Estimated by a model fitted to DFT

formula; case; functional; binding energy (positive if they attract) (Fermi level at the conduction band's bottom) [eV]
baddeleyite-type HfO2; P_O-N_i pair; ML-HSE06; -0.34